Machine-learning estimates, not calculations

Calculations on the CsCl-type HoHg(110)/cubic FeNi3(110) interface with estimated r²SCAN+rVV10 yield a work of separation W_sep of 3.6 J/m^2.
Calculations on Pm-3m Cu3Au(100) on Im-3m Li(110) with estimated r²SCAN+rVV10 yield a work of separation W_sep of 2.3 J/m^2.
Calculations on the hexagonal Re(0001)/cubic InP(110) interface with estimated r²SCAN+rVV10 (remark: this method failed a lab check: work of separation) yield a work of separation W_sep of 2.7 J/m^2.
With estimated r²SCAN+rVV10, we obtain for the tetragonal BaS3(001)/cubic Ca3SnO(100) interface a work of separation W_sep of 1.5 J/m^2.